Every entry in this file is a machine-learned estimate of what the listed functional would return, not a calculated or measured result. Some random noise has been added.

In ML-r²SCAN, the solute segregation energy (energy with the dopant at its preferred interface site less that with it in the semiconductor) associated with substitutional Te at an interface site in the Ca (fcc)/SiGe(110) stack (remark: an idealized interface) is -2.72 eV.
Our ML-r²SCAN estimate of the bulk-to-interface segregation energy for substitutional As at the interface that Ge(001) forms with Pt2Ga3 (remark: an idealized interface) is -1.0 eV.
[ML-HSE06] The total association energy (energy released when the vacancy and all dopants come together, all species neutral) for a vacancy with one Ge and two C on neighbouring lattice sites in diamond cubic Si (Fd-3m) is about 1.6 eV.
For a system consisting of a nearest-neighbor Nb_Ge–Cr_Ge pair in Ge, the ML-HSE06 E_bind (neutral pair from neutral constituents, positive = bound) is about 2.4 eV.
Next is the Fe interstitial placed at the ScIn3-on-Si(001) interface (remark: an idealized interface), where ML-r²SCAN puts the segregation energy (negative when the best interface site is more stable than a site inside the semiconductor) at -2.1 eV.
The segregation energy obtained with ML-r²SCAN for a single F interstitial at the LaRh3/Ge(001) interface (remark: an idealized interface) is about -2.4 eV.
ML-r²SCAN predicts the work of separation (relaxed separated slabs minus the joined interface, per unit area, with the impurity on its preferred side) for the interface between Pb(001) and Mo2C(111) containing C at 4.1 atoms per nm² (remark: not checked against measurements) to be 0.9 J m⁻².
For the relaxed work of adhesion of NiAl(110) deposited over 9.2 B atoms per square nanometre on VSi-ended V3Si(001) (remark: this method has passed no lab check, and failed one on pairs that react), ML-r2SCAN+rVV10 yields about 3.86 J m⁻².
Here the binding energy (energy cost of separating the pair) for neutral defects for the Bi_Ge–Bi_Ge pair in zinc-blende Si0.5Ge0.5 (F-43m, ordered alloy) is given by ML-HSE06 as 0.3 eV.
The short answer is that the ML-r²SCAN impurity-modified work of separation for Al(111)/TaB(111) with 6.1 atoms of N per square nanometre between film and substrate (remark: not checked against measurements) is about 2.3 J m⁻².
For an interface holding 2.6 atoms/nm² of B between W(110) and PtCoO2(11-20) (remark: not checked against measurements), we find the ML-r²SCAN relaxed work of separation to be 3.8 J m⁻².
Estimated binding energy (neutral pair relative to its separate neutral parts, positive if bound) for the nearest-neighbour pair of the Na-on-Mo substitution and a single B atom replacing Mo in 1L-MoS2 (ML-HSE06): 1.5 eV.
Evaluating the interfacial segregation energy for the NbCo2Ga (relaxed from COD 1524143)/Si(001) interface with one Na atom in an interstitial position (remark: an idealized interface) with ML-r²SCAN gives -2.5 eV.
The ML-r²SCAN value of the work of separation (relaxed separated slabs minus the joined interface, per unit area, with the impurity on its preferred side) for the interface between Ag(111) and Ta-ended TaB2(0001) containing F at 8.7 atoms per nm² (remark: not checked against measurements) is 0.52 J m⁻².
We consider a vacancy of O next to interstitial S in HfZrO4 (Pc, an ordered alloy), for which the ML-HSE06 association energy (neutral pair from neutral constituents, energy released on pairing) is 7.39 eV.
